Compound & Space group & Theory & Maximum polar LO phonon wavenumber [cm⁻¹] \\
\hline
BaPaTaO6 & P-31c & ML-r²SCAN & 694 \\
AgSrI3 & Pnma & ML-r2SCAN+rVV10 and r2SCAN & 146 \\
Sn$_3$Ca$_4$O$_{10}$ & I4/mmm, tetragonal & ML-r²SCAN & 797 \\
SAs$_2$ & Pnnm, orthorhombic & ML-r2SCAN and r2SCAN+rVV10 & 343 \\
LiCa3IrC6 & C2/c & ML-r2SCAN and HSE06 & 1752 \\
CsDyHgTe3 & Cmcm & ML-r2SCAN+rVV10 and r2SCAN & 158 \\
VTi$_2$Mn$_3$O$_9$ & C2/m, monoclinic & ML-r2SCAN+U and HSE06 & 816 \\
Cu$_{11}$GaAl$_8$Hf$_2$O$_{23}$ & Pc, monoclinic & ML-r²SCAN & 860 \\
MgAl2Se4 & Pm & ML-r²SCAN & 458 \\
Bi$_2$Sr$_3$Se$_6$ & P1, triclinic & ML-r²SCAN & 201 \\
AlSiAs & R3m, rhombohedral & ML-r2SCAN+rVV10 and r2SCAN & 465 \\
CuLa$_3$GeSe$_7$ & P6$_3$, hexagonal & ML-r2SCAN and r2SCAN+rVV10 & 304 \\
AsN$_4$H$_8$Cl$_2$ & C2/m, monoclinic & ML-r2SCAN+rVV10 and HSE06 & 3658 \\
Ge3MoS8 & P212121 & ML-r2SCAN+rVV10 and r2SCAN & 467 \\
orthorhombic CuKNd$_{2}$S$_{4}$ & No. 63 & ML-r²SCAN & 328 \\
Au$_2$BaGeSe$_4$ & I222, orthorhombic & ML-r2SCAN+rVV10 and r2SCAN & 275 \\
Au$_2$RuVYO$_9$ & P$\bar{1}$, triclinic & ML-r²SCAN & 909 \\
GaBa$_2$SbS$_5$ & Pnma, orthorhombic & ML-r2SCAN and r2SCAN+rVV10 & 395 \\
LiCa3TaO6 & R-3c & ML-r²SCAN & 736 \\
SiSe$_2$O$_6$ & Pa$\bar{3}$, cubic & ML-r²SCAN & 923 \\
W$_2$GaZn$_2$Pb$_2$AgO$_{12}$ & I4$_1$/acd, tetragonal & ML-r2SCAN+U and HSE06 & 857 \\
AuBiIn$_2$Se$_3$S & R$\bar{3}$m, rhombohedral & ML-r2SCAN and r2SCAN+rVV10 & 289 \\
Ga$_5$P$_3$Se$_2$S & Pmm2, orthorhombic & ML-r²SCAN & 416 \\
Al$_2$Ca$_3$Sb$_4$ & C2/c, monoclinic & ML-r2SCAN+rVV10 and r2SCAN & 334 \\
ordered CdTe$_{0.5}$S$_{0.5}$ & P$\bar{4}$m2, tetragonal & ML-r2SCAN+rVV10 and r2SCAN & 272 \\
Ag2MnTeO6 & R3 & ML-r2SCAN+U and HSE06 & 684 \\
Ac6La12Cr2MoO36 & P-1 & ML-r²SCAN & 781 \\
VCaF$_6$ & P$\bar{1}$, triclinic & ML-r2SCAN+U and HSE06 & 724 \\
CaGe$_2$P$_2$ & P4$_2$mc, tetragonal & ML-r2SCAN and PBEsol+U & 384 \\
magnesium tin nitride & I$\bar{4}$2d, tetragonal & ML-r²SCAN & 699 \\
AgYHgS$_3$ & Cmcm, orthorhombic & ML-r2SCAN+rVV10 and r2SCAN & 324 \\
VSr$_3$TlO$_6$ & C2/c, monoclinic & ML-r2SCAN and HSE06 & 752 \\